Estimates, from a fitted model

Columns: ML-estimated lattice constant a [Å]; ML-estimated thermal conductivity [W/(m K)]; ML-estimated heat of formation [eV/atom]
rhombohedral MgGe7Ir3 [R-3c, #167] is 7.3 4.81 -0.36
cubic Nb3.9Ge0.1 [Pm-3n, #223] is 4.16 23.2 -0.06
hexagonal Ti6CoBi2 [P-62m, #189] is 7.8 9.0 -0.32
Ba0.1Tm0.9Se0.15Te0.85 [Fm-3m] is 9.8 5.4 -1.6
tetragonal HfSi2S6 [P42/m, #84] is 7.3 3.41 -1.1
tetragonal CuSb2 [P4/mmm, #123] is 5.35 27.1 -0.03
rhombohedral K2MnAgF6 [R-3m, #166] is 7.2 1.36 -2.6
cubic Sc0.7V0.3N0.81O0.16 [Fm-3m, #225] is 4.29 7.3 -2.1
Mg3Ti2H4O9 [P31m] is 4.99 3.68 -2.5
hexagonal TiFeB [P63/mmc, #194] is 4.95 27.8 -0.65
tetragonal BaSr2GaO3.1F2.9 [P4/mmm, #123] is 4.74 2.00 -3.4
Na2ZrH6O6 [R-3] is 5.97 2.19 -1.8
tetragonal SmIrPb5 [P4/mmm, #123] is 5.70 12.7 -0.31
tetragonal Mn8Sb [I4/mmm, #139] is 7.0 5.5 -0.06
cubic Tb0.25Y0.75PtSb [F-43m, #216] is 6.9 2.08 -1.3
cubic AlNi2Sn [Fm-3m, #225] is 6.02 36.0 -0.42